Learned estimates of DFT results for known or invented materials (not first-principles results).

According to ML-r2SCAN meta-GGA, largely disordered Al3Pt on amorphous HfO2 (remark: a learned potential made the glass; this method failed a lab check) has an effective gate work function φ$_{m}$,eff of 3.47 eV.

At the ML-r2SCAN meta-GGA level, BaMo on amorphous Al2O3 (remark: a learned potential made the glass; this method failed a lab check) shows an effective gate work function φ$_{m}$,eff of 3.28 eV.

According to ML-r2SCAN meta-GGA, Mn$_{3}$Ru/a-Al$_{2}$O$_{3}$ (remark: a learned potential made the glass; this method failed a lab check) has an effective gate work function φ$_{m}$,eff of 4.33 eV.

At the ML-r2SCAN meta-GGA level, Si3V on amorphous Al2O3 (remark: a learned potential made the glass; this method failed a lab check) shows an effective gate work function φ$_{m}$,eff of 4.14 eV.

At the ML-r2SCAN meta-GGA level, Pd$_{3}$Be/a-SiO$_{2}$ (remark: a learned potential made the glass; this method failed a lab check) shows an effective gate work function φ$_{m}$,eff of 4.62 eV.

At the ML-r2SCAN meta-GGA level, Hf3La on amorphous ZrO2 (remark: a learned potential made the glass; this method failed a lab check) shows an effective gate work function φ$_{m}$,eff of 3.60 eV.

According to ML-r2SCAN meta-GGA, crystalline TiZr/a-SiO$_{2}$ (remark: a learned potential made the glass; this method failed a lab check) has an effective gate work function φ$_{m}$,eff of 3.60 eV.

According to ML-r2SCAN meta-GGA, AlMo/a-ZrO$_{2}$, with 4.5 interfacial O atoms per nm² (remark: a learned potential made the glass; this method failed a lab check) has an effective gate work function φ$_{m}$,eff of 3.87 eV.

According to ML-r2SCAN meta-GGA, Ga$_{3}$Pt/a-SiO$_{2}$ (remark: a learned potential made the glass; this method failed a lab check) has an effective gate work function φ$_{m}$,eff of 4.16 eV.

According to ML-r2SCAN meta-GGA, Rh$_{3}$Ga/a-HfO$_{2}$ (remark: a learned potential made the glass; this method failed a lab check) has an effective gate work function φ$_{m}$,eff of 4.50 eV.

At the ML-r2SCAN meta-GGA level, Pd$_{3}$Mn/a-Al$_{2}$O$_{3}$ (remark: a learned potential made the glass; this method failed a lab check) shows an effective gate work function φ$_{m}$,eff of 4.87 eV.

According to ML-r2SCAN meta-GGA, Tc$_{3}$Y/a-ZrO$_{2}$, with 2 interfacial O atoms per nm² (remark: a learned potential made the glass; this method failed a lab check) has an effective gate work function φ$_{m}$,eff of 3.68 eV.

According to ML-r2SCAN meta-GGA, crystalline WYN$_{2}$/a-Al$_{2}$O$_{3}$, with 4.5 interfacial O atoms per nm² (remark: a learned potential made the glass; this method failed a lab check) has an effective gate work function φ$_{m}$,eff of 3.87 eV.

At the ML-r2SCAN meta-GGA level, Ag$_{3}$Mo/a-Al$_{2}$O$_{3}$ (remark: a learned potential made the glass; this method failed a lab check) shows an effective gate work function φ$_{m}$,eff of 4.10 eV.

At the ML-r2SCAN meta-GGA level, Ag$_{3}$Rh/a-HfO$_{2}$ (remark: a learned potential made the glass; this method failed a lab check) shows an effective gate work function φ$_{m}$,eff of 4.21 eV.

According to ML-r2SCAN meta-GGA, crystalline Os3Nb on amorphous ZrO2 (remark: a learned potential made the glass; this method failed a lab check) has an effective gate work function φ$_{m}$,eff of 4.33 eV.